Estimates, from a fitted model

ML-estimated thermal conductivity k [W/m·K]:
Re3Cs4O, 1.18
Rb3CN2, 1.50
Re0.8Ru0.2O2, 9.8
Sr2YZrO6, 3.43
Hf2S3O, 3.82
CuBiTe2, 1.03
MgSiN2Yb0.02S0.0009O0.0291, 19.1
Bi2Te2.13Se0.87, 1.01
Mn0.97Fe0.02Mg0.0045Zn0.0005CO3, 4.57
AlCdP2, 5.9
DyH4Br3O11, 1.16
TcBi3Se8 (space group P213), 0.80
PHCl4, 1.33
K9La2V3S15, 0.81
Y9Lu2Ag3Br6O15, 1.67
ScPt4P2, 7.2
LuZn2SbO6, 3.96
Y3PrS6, 1.62
Ca4.85Nd0.15P3O12F, 2.02
BaGa2SiSe6, 0.65
BeGa1.9Cr0.1O4, 8.8
Dy2H16Se3O20, 1.42
ErSbTe, 11.2
ZnP, 3.11